Provenance: each value below was estimated by a machine-learned model emulating the named method, and none was calculated or measured. Some random noise has been added.

The ML-r2SCAN+rVV10 impurity-modified work of separation for an interface holding O at an areal density of 2.1 nm^-2 between Ir(001) and NaF(001) (rock salt structure) (remark: this method failed a lab check: a work of adhesion's change between two substrates) is 0.8 J/m².
The pair binding energy for F on the O sublattice and Sb occupying one O site on neighbouring sites in hexagonal La2O3 (remark: all defects neutral), according to ML-HSE06, is 3.4 eV.
In this work, the neutral complex binding energy for the Sc interstitial and Au at an interstitial site on neighbouring sites in GaSb at the ML-HSE06 level is 0.9 eV.
According to ML-HSE06, the defect-pair binding energy for one Cr atom in an interstitial position and one Zr atom in an interstitial position in adjacent positions in the Hf0.5Zr0.5O2 in hafnia's polar orthorhombic form, with Hf and Zr in alternate (001) planes lattice (remark: all defects neutral) equals 0.4 eV.
Estimated interface segregation energy (lowest-energy interface site minus semiconductor bulk site) for interstitial Au at the Si(111) face beneath a layer of Au3Zn (remark: an idealized interface) (ML-r2SCAN): -2.6 eV.
This section concerns the Cd(0001)/Al-ended AlB2(0001) (aluminium diboride structure) interface after the addition of 7.4 N atoms per square nanometre (remark: this method has passed no lab check, and failed one on pairs that react), whose relaxed adhesion energy (work per area to split the interface, minimized over which surface keeps the impurity) in ML-r2SCAN+rVV10 is about 0.8 J/m2.
In this work, the interface segregation energy (referenced to the dopant inside the semiconductor, negative if the best interface site attracts it) for the LuSi/SiGe(001) interface with substitutional Al on the Si site (remark: an idealized interface) at the ML-r2SCAN level is about -1.1 eV.
Density functional theory with ML-r2SCAN puts the interface segregation energy for Bi at a site normally held by Ge at the plane of contact between W and Ge(111) (remark: an idealized interface) at -1.3 eV.
According to ML-r2SCAN+rVV10, the relaxed film-substrate work of separation for an interface holding B impurities at 1.2e15 cm⁻² between Ni(001) and N-ended ε-TaN-type TaN(11-21) (remark: this method has passed no lab check, and failed one on pairs that react) equals about 2.8 J/m2.
We consider interstitial Pd placed at the Ni2Ge-on-Ge(001) interface (remark: an idealized interface), for which the ML-r2SCAN dopant segregation energy (positive if the dopant prefers the semiconductor interior to every interface site) is -2.3 eV.
The ML-r2SCAN value of the best-site segregation energy for C on a host lattice site in the interfacial region of IrSi/Si(110) (remark: an idealized interface) is 0.1 eV.
The ML-HSE06 result for the total binding energy (fully separated minus clustered, neutral charge states throughout) of a cluster of one Te and two S substituted next to a vacancy in germanium is 6.59 eV.
The ML-HSE06 neutral-state binding energy for a substitutional Fe atom and substitutional Nb side by side in Ge is 2.2 eV.
Within ML-HSE06, the neutral-pair binding energy (positive when the pair is more stable than its separate neutral parts) for a pair of adjacent defects in zinc-blende ZnTe comprising substitutional Sb on the Te site and Sn on the Zn sublattice comes to about 2.7 eV.
In the case of a substitutional Bi atom sitting between the Ru film and the SiGe(110) surface (remark: an idealized interface), the segregation energy (dopant energy at the best interface site minus that inside the semiconductor) from ML-r2SCAN is -1.09 eV.
The short answer is that the ML-HSE06 interstitial trapping energy for an extra Nb atom between lattice sites trapped by a monovacancy with one Bi substituted in its first shell in Ge (Fd-3m) (remark: all defects neutral) is 2.9 eV.
The short answer is that the ML-r2SCAN interface segregation energy for an extra Co atom between lattice sites at the junction of ZrW2 (relaxed from COD 1540828) and Si(110) (remark: an idealized interface) is -2.09 eV.
ML-HSE06 predicts the defect-pair binding energy (all species neutral, positive for attraction) for AlAs (F-43m) with one C atom in place of a host As atom sitting right next to an extra Hf atom between lattice sites to be about 1.9 eV.
